amorphous Pt71Ba18B11 oxide | ML-r²SCAN (remark: a learned potential made the glass) | low-frequency dielectric constant: 12.8
monoclinic ScZn<sub>2</sub>Y in Cm | ML-r²SCAN | E<sub>form</sub>: -0.36 eV per atom
Zr2S3 in Pnma, S migration by the vacancy mechanism, path: the easiest | ML-r2SCAN on a learned potential's paths | migration barrier E<sub>m</sub>: 1.69 eV
cubic SiC<sub>2</sub>N<sub>4</sub>(100)/tetragonal Ba<sub>2</sub>ZnN<sub>2</sub>(101) heterointerface, coincidence cell 4 | ML-r2SCAN+rVV10 with HSE06 band edges | VBO (SiC<sub>2</sub>N<sub>4</sub> relative to Ba<sub>2</sub>ZnN<sub>2</sub>): -2.76 eV
Pd<sub>2</sub>Ga in contact with AlGaAs<sub>2</sub>(110) | ML-r2SCAN with HSE06 band edges (remark: this method failed a lab check) | n-type Schottky barrier height: 0.97 eV
Sb2W3O10(TeO3)2 in C2/c | ML-r²SCAN | optical dielectric constant calculated with r2SCAN: 4.80
monoclinic CdGeAsP in Cc, interstitial H (H<sub>i</sub>), in the growth regime where the defect forms most readily | ML-r2SCAN with HSE06 band edges (remark: further charges may be stable) | defect formation energy with E<sub>F</sub> halfway between the VBM and CBM: 1.33 eV
tetragonal Ni<sub>3</sub>Y<sub>2</sub>O<sub>6</sub> in I4/mmm, N dopant on an O site (N<sub>O</sub>) | ML-HSE06 (remark: further charges may be stable) | acceptor ionization energy (-/0): 1.30 eV
Cu5ON4 in Immm, neutral N vacancy, N-rich | ML-r²SCAN | defect formation energy: 0.14 eV
orthorhombic Pd<sub>2</sub>Au(011) surface in Pnma | ML-r²SCAN | surface energy σ: 1.46 J/m²
monoclinic Lu<sub>7</sub>GaBi<sub>8</sub>O<sub>24</sub>(20-1) surface in C2, from the bulk band edges | ML-r²SCAN | ionization potential: 5.64 eV
monoclinic CaSiN<sub>2</sub>(010) surface in P2<sub>1</sub>/c | ML-r²SCAN | surface energy σ: 1.34 J/m²
orthorhombic BaZnO<sub>2</sub> in Pbca, interstitial B (B<sub>i</sub>) | an ML model of the study of a defect (r2SCAN, against HSE06's band edges, with one trapped carrier's self-interaction removed) (remark: further charges may be stable) | defect formation enthalpy at mid-gap E<sub>F</sub> under the growth conditions most favourable to the defect: 2.12 eV
orthorhombic BaSbTe<sub>3</sub> in P2<sub>1</sub>2<sub>1</sub>2<sub>1</sub>, Te vacancy (V<sub>Te</sub>), in the growth regime where the defect forms most readily | ML-r2SCAN with HSE06 band edges (remark: further charges may be stable) | defect formation energy with E<sub>F</sub> halfway between the VBM and CBM: 0.86 eV
MoNiP in Pnma | ML-r²SCAN | estimated band gap E<sub>g</sub>: 0.00 eV
rhombohedral CuNaO<sub>2</sub> in R-3m, Cu diffusing interstitially, ion charge: 1, path: the easiest | ML-HSE06 on a learned potential's paths | migration barrier E<sub>m</sub>: 0.58 eV